Calculated results with some random noise added

crystal, space group, case, method, remark, result
zinc-blende GaAs, F-43m, Mg on Ga's site next to interstitial H, approximate HSE06 hybrid DFT, -, "association energy (Fermi energy at the conduction band edge, energy cost of separating the pair) 0.03 eV"
α-alumina, -, titanium–calcium defect pair (TiAl–CaAl), approximate HSE06 hybrid DFT, -, "association energy ((Ca_Al-Ti_Al)× from Ca_Al′ + Ti_Al•, energy cost of separating the pair) 0.64 eV"
c-boron arsenide, -, silicon–beryllium defect pair (SiAs–BeB), approximate HSE06 hybrid DFT, -, "association energy (Fermi energy at the valence band edge, energy cost of separating the pair) 0.05 eV"
rhombohedral perovskite lanthanum aluminate, -, hafnium–calcium defect pair (HfAl–CaLa), approximate HSE06 hybrid DFT, -, "association energy (neutral pair from neutral constituents, energy cost of separating the pair) 5.47 eV"
α-germanium, -, hydrogen–boron defect pair (Hᵢ–B_Ge), approximate HSE06 hybrid DFT, -, "association energy (neutral pair from neutral constituents, energy cost of separating the pair) 1.29 eV"
CuAu-I ordered InGaAs2, P-4m2, "Sn on In's site next to Zn on Ga's site, an ordered alloy", approximate HSE06 hybrid DFT, -, "association energy (Fermi energy at mid-gap, energy cost of separating the pair) 0.29 eV"
zinc blende indium phosphide, "F4̄3m, #216", tin–cadmium defect pair (SnIn–CdIn), approximate HSE06 hybrid DFT, -, "association energy (Fermi energy at mid-gap, energy cost of separating the pair) 0.02 eV"
cubic Cu₂O (cuprous oxide), "Pn3̄m, #224", vacancy–magnesium defect pair (VO–MgCu), approximate HSE06 hybrid DFT, the host may rearrange around Mg_Cu(-1), "association energy (Fermi energy at the conduction band edge, energy cost of separating the pair) 0.58 eV"
monoclinic hafnium oxide, "P2₁/c, #14", strontium–strontium defect pair (SrHf–SrHf), approximate HSE06 hybrid DFT, -, "association energy (Fermi energy at mid-gap, energy cost of separating the pair) -0.69 eV"
bixbyite indium oxide, "Ia3̄, #206", vacancy–zinc defect pair (VIn–ZnIn), approximate HSE06 hybrid DFT, the host may rearrange around Zn_In–v_In(0), "association energy (neutral pair from neutral constituents, energy cost of separating the pair) 1.75 eV"
wurtzite gallium nitride, -, cadmium–carbon defect pair (CdGa–CGa), approximate HSE06 hybrid DFT, -, "association energy ((C_Ga-Cd_Ga)× from C_Ga• + Cd_Ga′, energy cost of separating the pair) 0.95 eV"
rutile tin dioxide, -, indium–aluminum defect pair (InSn–AlSn), approximate HSE06 hybrid DFT, -, "association energy ((Al_Sn-In_Sn)× from Al_Sn× + In_Sn×, energy cost of separating the pair) 0.55 eV"